Estimated by a model fitted to DFT

| crystal | theory | work of separation [J/m²] |
|---|---|---|
| hexagonal HfB2(10-11)/tetragonal CoPt(100) interface | surrogate r2SCAN+rVV10 | 4.21 |